ML estimates for known or invented materials (not simulated directly)

ML-r2SCAN+rVV10 with HSE06 band edges run on Au (100)/monolayer HfSe2 contact (remark: this method failed a lab check) finished: barrier height Φ_Bn = 0.27 eV
ML-r2SCAN+rVV10 with HSE06 band edges run on monolayer PbI2 on Mg(0001) (remark: this method failed a lab check) finished: barrier height Φ_Bn = -0.28 eV
ML-r2SCAN+rVV10 with HSE06 band edges run on Ta (110)/monolayer WS2 contact (remark: this method failed a lab check) finished: barrier height Φ_Bn = 0.84 eV
ML-r2SCAN+rVV10 with HSE06 band edges run on Ni (111)/monolayer SnSe contact (remark: this method failed a lab check) finished: barrier height Φ_Bn = 0.59 eV
ML-r2SCAN+rVV10 with HSE06 band edges run on Bi (0001)/monolayer GaTe contact (remark: this method failed a lab check) finished: barrier height Φ_Bn = 0.44 eV
ML-r2SCAN+rVV10 with HSE06 band edges run on Mo (110)/monolayer MoS2 contact (remark: this method failed a lab check) finished: barrier height Φ_Bn = 0.75 eV
ML-r2SCAN+rVV10 with HSE06 band edges run on Ir (111)/monolayer PdS2 contact (remark: this method failed a lab check) finished: barrier height Φ_Bn = 0.75 eV
ML-r2SCAN+rVV10 with HSE06 band edges run on NiSi2 (110)/monolayer BiOI contact (remark: this method failed a lab check) finished: barrier height Φ_Bn = -0.22 eV
ML-r2SCAN+rVV10 with HSE06 band edges run on ZrSiTe/monolayer ZrS2 contact (remark: this method failed a lab check) finished: barrier height Φ_Bn = 0.29 eV
ML-r2SCAN+rVV10 with HSE06 band edges run on Cu3Au (111)/monolayer GeSe contact (remark: this method failed a lab check) finished: barrier height Φ_Bn = 1.00 eV
ML-r2SCAN+rVV10 with HSE06 band edges run on NbSe2/monolayer GaTe contact (remark: this method failed a lab check) finished: barrier height Φ_Bn = 1.68 eV
ML-r2SCAN+rVV10 with HSE06 band edges run on monolayer BiOI on NiSi2(111) (remark: this method failed a lab check) finished: barrier height Φ_Bn = -0.25 eV
ML-r2SCAN+rVV10 with HSE06 band edges run on monolayer ZrSe2 on Fe(110) (remark: this method failed a lab check) finished: barrier height Φ_Bn = 0.31 eV
ML-r2SCAN+rVV10 with HSE06 band edges run on Cu3Au (111)/monolayer WS2 contact (remark: this method failed a lab check) finished: barrier height Φ_Bn = 0.60 eV
ML-r2SCAN+rVV10 with HSE06 band edges run on Rh (100)/monolayer InSe contact (remark: this method failed a lab check) finished: barrier height Φ_Bn = 0.70 eV
ML-r2SCAN+rVV10 with HSE06 band edges run on Hf (0001)/monolayer MoSSe (S side down) contact (remark: this method failed a lab check) finished: barrier height Φ_Bn = 0.80 eV
ML-r2SCAN+rVV10 with HSE06 band edges run on HfSiS/monolayer MoSSe (S side down) contact (remark: this method failed a lab check) finished: barrier height Φ_Bn = 0.48 eV
ML-r2SCAN+rVV10 with HSE06 band edges run on AuAl2 (111)/monolayer SnS2 contact (remark: this method failed a lab check) finished: barrier height Φ_Bn = 0.35 eV
ML-r2SCAN+rVV10 with HSE06 band edges run on PdTe2/monolayer SnSe contact (remark: this method failed a lab check) finished: barrier height Φ_Bn = 1.09 eV
ML-r2SCAN+rVV10 with HSE06 band edges run on monolayer PtSe2 on Sn(101) (remark: this method failed a lab check) finished: barrier height Φ_Bn = 0.73 eV
ML-r2SCAN+rVV10 with HSE06 band edges run on In (101)/monolayer SnO contact (remark: this method failed a lab check) finished: barrier height Φ_Bn = 1.57 eV
ML-r2SCAN+rVV10 with HSE06 band edges run on TiC (100)/monolayer BiOI contact (remark: this method failed a lab check) finished: barrier height Φ_Bn = -0.18 eV
ML-r2SCAN+rVV10 with HSE06 band edges run on Pb (100)/monolayer SnSe2 contact (remark: this method failed a lab check) finished: barrier height Φ_Bn = 0.06 eV
ML-r2SCAN+rVV10 with HSE06 band edges run on Hf (0001)/monolayer MoTe2 contact (remark: this method failed a lab check) finished: barrier height Φ_Bn = 0.61 eV